Estimates, from a fitted model

Columns: ML-estimated band gap energy [eV]; ML-estimated volume per atom [Å³]; ML-estimated bulk modulus [GPa]; ML-estimated Young's modulus [GPa]; ML-estimated Debye temperature [kelvin]
VHg<sub>3</sub>S<sub>2</sub>Cl<sub>4</sub> 2.1 24.8 25 29 142
KEuSi<sub>0.96</sub>Ge<sub>0.04</sub>S<sub>4</sub> 1.7 24.8 30 36 222
AlCsS<sub>2</sub> 4.7 29.9 21 25 187
Ga<sub>5</sub>Zn<sub>4</sub>CsS<sub>12</sub> 3.4 22.3 41 62 281
BaRb<sub>2</sub>C<sub>2</sub>O<sub>6</sub> 5.9 16.54 35 34 232
TiCo<sub>0.86</sub>Ni<sub>0.14</sub>O<sub>3</sub> 2.2 10.30 180 200 569
BaRbCO<sub>3</sub>F 6.2 17.73 44 49 270
Ca7Pb2Se10S 1.7 26.2 48 66 238
Ge<sub>3</sub>H<sub>2</sub>PdS<sub>8</sub> 2.3 21.8 16 26 207
S<sub>7</sub>Sb<sub>2</sub>Sr<sub>3</sub> 2.1 25.9 36 48 238
KYSiSe4 [P21] 2.7 27.8 24 34 196
Bi<sub>1.37</sub>Sb<sub>0.63</sub>YO<sub>4</sub>Cl 2.2 16.35 76 100 306
LaSr<sub>0.6</sub>Zn<sub>2.4</sub>P<sub>3</sub> 0.48 21.3 67 100 331
CoPSSe<sub>2</sub> 1.5 20.6 33 51 211
Hg<sub>2</sub>SnS<sub>4</sub> 1.9 24.1 38 42 170
LiBa<sub>0.4</sub>Zn<sub>0.6</sub>As 1.2 20.6 46 90 327
Sb<sub>2</sub>S<sub>0.16</sub>Se<sub>2.84</sub> 1.2 26.9 29 34 174
WPr<sub>3</sub>O<sub>6</sub>Br<sub>3</sub> 3.3 16.91 90 110 289
Re<sub>2</sub>SrO<sub>8</sub> 4.1 16.29 29 42 226
Al<sub>8</sub>PN<sub>7</sub> 4.7 11.45 180 270 848
K<sub>0.92</sub>Rb<sub>0.08</sub>GdO<sub>2</sub> 5.2 16.87 80 120 369
Hg<sub>5</sub>ZnBe<sub>2</sub>Te<sub>7</sub>Se 0.8 29.0 48 48 168
F10PdY6 [P-1] 1.4 16.21 69 80 337
Bi<sub>3</sub>Na<sub>6</sub>HS<sub>7</sub> 1.7 22.9 28 36 207